Hf4Ni3Ir [Pmm2] / ML-r²SCAN / E_f: -0.63 eV/atom
GaRhBi2 [Pm], (010) surface / ML-r²SCAN / vacuum work function: 4.20 eV
Al0.375Ga0.625As0.9375P0.0625/Al0.8125Ga0.1875As on GaAs(110) / ML-HSE06 + SOC (remark: this method failed a lab check) / conduction band offset (second layer relative to the first layer): -0.13 eV
As2BaCa2Ge2O21U3 [I41/amd] / ML-r²SCAN (remark: without LO-TO splitting) / ω_max(Γ): 941 1/cm
glassy Si-Hf-Al-O-N (cation ratio Si:Hf:Al = 39:34:27, N/(N+O) = 0.13) / ML-r2SCAN with HSE06's shift (remark: a learned potential made the glass; this method failed a lab check) / predicted Tauc gap energy E_T: 4.96 eV
rhombohedral SrCN2(01-12) contacted by hexagonal MnSb(10-10) / ML-r2SCAN+rVV10 with HSE06 band edges (remark: this method failed a lab check) / n-type SBH: 2.11 eV
Y2Ni2Ag [P4/mbm], Ag migration by the interstitial mechanism, path: the easiest / ML-r2SCAN on a learned potential's paths / activation energy for migration: 0.18 eV
monolayer Bi2Se3 on Sn(100) / ML-r2SCAN+rVV10 with HSE06 band edges (remark: this method failed a lab check) / n-type SBH: -0.78 eV
SrTiO3/Ba0.5Pb0.5TiO3 on Ba0.5Pb0.5TiO3(001) / an ML model of a dielectric-dependent hybrid + SOC (remark: this method failed a lab check) / valence band offset (first layer relative to the second layer): -0.62 eV
NbSn intermetallic [R-3c] / ML-r²SCAN / bare plasma frequency ω_pl: 3.38 eV
Ca2Fe6Ge4S11Te9 [Pm] / ML-HSE / optical dielectric constant: 9.2
MgBeTe2 [P-4m2] / ML-r2SCAN+rVV10 / shear modulus of elasticity: 21.6 GPa
Nb2Mn3Al intermetallic [P63/mmc], (21-30) surface plane / ML-r²SCAN / surface energy per unit area: 2.34 J/m²
Cr2Ta4O13 [C2/m] / ML-r²SCAN / total (electronic + ionic) dielectric constant: 20.0
Cu2GaInSe2Te2 [C2], silicon on the gallium site / ML-r2SCAN+rVV10 with HSE06 band edges (remark: further charges may be stable) / (+1/0) defect level above the top of the valence band: 1.02 eV
tin iridium sulfide SnIrS [P21/c], vacant tin site / ML-r2SCAN+rVV10 with HSE06 band edges (remark: further charges may be stable) / (0/-1) defect level above the top of the valence band: 0.40 eV